Predictions of a model fitted to DFT for materials that may not exist (not calculations):

Formula	Functional	Remark	Result
β-AlInxGa1−xO3 (x = 0.25)/β-Al1.25In0.25Ga0.5O3 heterojunction (substrate: β-AlIn0.5Ga0.5O3(−201))	an ML model of a dielectric-dependent hybrid + spin-orbit coupling	this method failed a lab check	hole barrier from β-AlIn0.25Ga0.75O3 into β-Al1.25In0.25Ga0.5O3 0.1 eV
β-Al1.5In0.25Ga0.25O3/β-Al0.5In0.25Ga1.25O3 heterojunction (substrate: β-Al0.75Ga1.25O3(−201))	an ML model of a dielectric-dependent hybrid + spin-orbit coupling	this method failed a lab check	hole barrier from β-Al1.5In0.25Ga0.25O3 into β-Al0.5In0.25Ga1.25O3 -0.3 eV
β-(AlxGa1−x)2O3 (x = 0.125)/β-AlxIn1−xGaO3 (x = 0.5) heterojunction (substrate: β-AlIn0.5Ga0.5O3(001))	an ML model of a dielectric-dependent hybrid + spin-orbit coupling	this method failed a lab check	hole barrier from β-Al0.25Ga1.75O3 into β-Al0.5In0.5GaO3 -0.1 eV
β-Al0.25In0.25Ga1.5O3/β-(AlxGa1−x)2O3 (x = 0.375) heterojunction (substrate: β-Al0.75In0.5Ga0.75O3(001))	an ML model of a dielectric-dependent hybrid + spin-orbit coupling	this method failed a lab check	hole barrier from β-Al0.25In0.25Ga1.5O3 into β-Al0.75Ga1.25O3 0.0 eV
β-AlGaO3/β-(AlxGa1−x)2O3 (x = 0.75) heterojunction (substrate: β-AlIn0.25Ga0.75O3(001))	an ML model of a dielectric-dependent hybrid + spin-orbit coupling	this method failed a lab check	hole barrier from β-AlGaO3 into β-Al1.5Ga0.5O3 0.2 eV
SrZr0.25Hf0.75O3/NaSbO3 on SrHf0.25Ti0.75O3(001)	an ML model of a dielectric-dependent hybrid + spin-orbit coupling	this method failed a lab check	hole barrier from SrZr0.25Hf0.75O3 into NaSbO3 0.3 eV
BaTiO3/SrZrxTi1−xO3 (x = 0.25) heterojunction (substrate: KTaO3(001))	an ML model of a dielectric-dependent hybrid + spin-orbit coupling	this method failed a lab check	hole barrier from BaTiO3 into SrZr0.25Ti0.75O3 0.3 eV
KxNa1−xTaO3 (x = 0.5)/CaxPb1−xSnO3 (x = 0.5) heterojunction (substrate: SrTiO3(001))	an ML model of a dielectric-dependent hybrid + spin-orbit coupling	this method failed a lab check	hole barrier from K0.5Na0.5TaO3 into Ca0.5Pb0.5SnO3 -1.1 eV
AgNbO3/LaScO3 heterojunction (substrate: Sr0.5Pb0.5HfO3(001))	an ML model of a dielectric-dependent hybrid + spin-orbit coupling	this method failed a lab check	hole barrier from AgNbO3 into LaScO3 0.8 eV
β-(AlxGa1−x)2O3 (x = 0.25)/β-Al1.25In0.5Ga0.25O3 heterojunction (substrate: β-AlGaO3(010))	an ML model of a dielectric-dependent hybrid + spin-orbit coupling	this method failed a lab check	hole barrier from β-Al0.5Ga1.5O3 into β-Al1.25In0.5Ga0.25O3 0.2 eV
BaxSr1−xZrO3 (x = 0.5)/SrHfO3 heterojunction (substrate: PbSnO3(001))	an ML model of a dielectric-dependent hybrid + spin-orbit coupling	this method failed a lab check	hole barrier from Ba0.5Sr0.5ZrO3 into SrHfO3 0.0 eV
β-Ga2O3/β-Al1.5In0.5O3 on β-AlIn0.25Ga0.75O3(−201)	an ML model of a dielectric-dependent hybrid + spin-orbit coupling	this method failed a lab check	hole barrier from β-Ga2O3 into β-Al1.5In0.5O3 0.0 eV
β-Al0.75In0.5Ga0.75O3/β-(AlxGa1−x)2O3 (x = 0.125) heterojunction (substrate: β-Al0.5In0.25Ga1.25O3(010))	an ML model of a dielectric-dependent hybrid + spin-orbit coupling	this method failed a lab check	hole barrier from β-Al0.75In0.5Ga0.75O3 into β-Al0.25Ga1.75O3 0.0 eV
β-(InxGa1−x)2O3 (x = 0.125)/β-AlGaO3 heterojunction (substrate: β-Al0.5Ga1.5O3(001))	an ML model of a dielectric-dependent hybrid + spin-orbit coupling	this method failed a lab check	hole barrier from β-In0.25Ga1.75O3 into β-AlGaO3 0.2 eV
SrHfO3/La0.5Bi0.5In0.5Lu0.5O3 heterojunction (substrate: LaScO3(001))	an ML model of a dielectric-dependent hybrid + spin-orbit coupling	this method failed a lab check	hole barrier from SrHfO3 into La0.5Bi0.5In0.5Lu0.5O3 -1.2 eV
LaGaO3/SrHfxSn1−xO3 (x = 0.25) heterojunction (substrate: LaInO3(001))	an ML model of a dielectric-dependent hybrid + spin-orbit coupling	this method failed a lab check	hole barrier from LaGaO3 into SrHf0.25Sn0.75O3 0.6 eV
β-(InxGa1−x)2O3 (x = 0.125)/β-(AlxIn1−x)2O3 (x = 0.75) heterojunction (substrate: β-Ga2O3(001))	an ML model of a dielectric-dependent hybrid + spin-orbit coupling	this method failed a lab check	hole barrier from β-In0.25Ga1.75O3 into β-Al1.5In0.5O3 0.3 eV
Ca0.5Pb0.5Zr0.5Hf0.5O3/BaxPb1−xSnO3 (x = 0.5) heterojunction (substrate: PrScO3(001))	an ML model of a dielectric-dependent hybrid + spin-orbit coupling	this method failed a lab check	hole barrier from Ca0.5Pb0.5Zr0.5Hf0.5O3 into Ba0.5Pb0.5SnO3 1.0 eV
AgNbO3/KxAg1−xTaO3 (x = 0.5) heterojunction (substrate: BaTiO3(001))	an ML model of a dielectric-dependent hybrid + spin-orbit coupling	this method failed a lab check	hole barrier from AgNbO3 into K0.5Ag0.5TaO3 0.6 eV
BaSnO3/AgNbO3 on SrHfO3(001)	an ML model of a dielectric-dependent hybrid + spin-orbit coupling	this method failed a lab check	hole barrier from BaSnO3 into AgNbO3 -1.2 eV
β-Al0.25Ga1.75O3/β-In0.5Ga1.5O3 on β-Ga2O3(−201)	an ML model of a dielectric-dependent hybrid + spin-orbit coupling	this method failed a lab check	hole barrier from β-Al0.25Ga1.75O3 into β-In0.5Ga1.5O3 -0.3 eV
PbHfO3/PbHfxTi1−xO3 (x = 0.5) heterojunction (substrate: KNbO3(001))	an ML model of a dielectric-dependent hybrid + spin-orbit coupling	this method failed a lab check	hole barrier from PbHfO3 into PbHf0.5Ti0.5O3 -0.2 eV
Sr0.5Pb0.5Hf0.25Ge0.75O3/YAl0.75In0.25O3 on Sr0.5Pb0.5Hf0.25Ge0.75O3(001)	an ML model of a dielectric-dependent hybrid + spin-orbit coupling	this method failed a lab check	hole barrier from Sr0.5Pb0.5Hf0.25Ge0.75O3 into YAl0.75In0.25O3 0.9 eV
β-(AlxGa1−x)2O3 (x = 0.75)/β-AlGaO3 heterojunction (substrate: β-Al0.5Ga1.5O3(001))	an ML model of a dielectric-dependent hybrid + spin-orbit coupling	this method failed a lab check	hole barrier from β-Al1.5Ga0.5O3 into β-AlGaO3 -0.2 eV
PbHfO3/Ba0.5Pb0.5Zr0.75Ge0.25O3 on Ba0.5Pb0.5ZrO3(001)	an ML model of a dielectric-dependent hybrid + spin-orbit coupling	this method failed a lab check	hole barrier from PbHfO3 into Ba0.5Pb0.5Zr0.75Ge0.25O3 0.4 eV
BaxCa1−xHfO3 (x = 0.5)/SrSnO3 heterojunction (substrate: Ba0.5Sr0.5Sn0.75Hf0.25O3(001))	an ML model of a dielectric-dependent hybrid + spin-orbit coupling	this method failed a lab check	hole barrier from Ba0.5Ca0.5HfO3 into SrSnO3 0.1 eV
PbHf0.25Sn0.75O3/YScO3 on AgNbO3(001)	an ML model of a dielectric-dependent hybrid + spin-orbit coupling	this method failed a lab check	hole barrier from PbHf0.25Sn0.75O3 into YScO3 0.5 eV
PbHf0.25Ge0.75O3/LaGa0.25Y0.75O3 on SrTiO3(001)	an ML model of a dielectric-dependent hybrid + spin-orbit coupling	this method failed a lab check	hole barrier from PbHf0.25Ge0.75O3 into LaGa0.25Y0.75O3 0.7 eV
BaHfxTi1−xO3 (x = 0.75)/AgSbO3 heterojunction (substrate: NaNbO3(001))	an ML model of a dielectric-dependent hybrid + spin-orbit coupling	this method failed a lab check	hole barrier from BaHf0.75Ti0.25O3 into AgSbO3 -0.7 eV
KNbxSb1−xO3 (x = 0.75)/NaNbO3 heterojunction (substrate: Sr0.5Pb0.5Hf0.75Ti0.25O3(001))	an ML model of a dielectric-dependent hybrid + spin-orbit coupling	this method failed a lab check	hole barrier from KNb0.75Sb0.25O3 into NaNbO3 -0.2 eV
PbSnO3/LaScO3 heterojunction (substrate: CaZr0.5Hf0.5O3(001))	an ML model of a dielectric-dependent hybrid + spin-orbit coupling	this method failed a lab check	hole barrier from PbSnO3 into LaScO3 0.5 eV
KNbO3/KTaxNb1−xO3 (x = 0.25) heterojunction (substrate: La0.5Y0.5ScO3(001))	an ML model of a dielectric-dependent hybrid + spin-orbit coupling	this method failed a lab check	hole barrier from KNbO3 into KTa0.25Nb0.75O3 0.1 eV